Rough figures, taken from calculations and perturbed at random.

Evaluating the shift of the electron barrier for Ga for Si in plane 1 (site 1, with 1 Ge and 3 Si as neighbours) at a contact of amorphous Ti0.33(Si,Ge)0.67 on Si0.5Ge0.5, sample 3 with approximate r2SCAN (Ansatz, unrelaxed) gives 0.55 eV.
We consider a substitutional phosphorus dopant at the amorphous-Ti0.50Si0.50-on-Si contact (wide sample 4, atomic layer 1, Si site 6, neighbouring atoms: 4 Ti and 3 Si), for which the approximate r2SCAN (VASP, relaxed, k points: 3) shift of the electron barrier is about 0.02 eV.
Evaluating the shift of the electron barrier for sample 9 of the contact of amorphous Ti0.50Si0.50 on silicon with Si replaced by B at plane 3, site 1 (4 Si neighbours) with approximate r2SCAN (VASP, relaxed) gives 0.21 eV.
We consider sample 2 of the contact of amorphous Co0.50Si0.50 on silicon with Si replaced by As at plane 2, site 1 (4 Si neighbours), for which the approximate HSE06+SOC shift of the electron barrier is about -0.4 eV.
Density functional theory with approximate r2SCAN (VASP, relaxed) puts the shift of the electron barrier for the S dopant occupying void site 1, surrounded by 2 Ti and 3 Si atoms, in the film of amorphous-Ti0.50Si0.50-on-Si contact sample 23 at -0.1 eV.
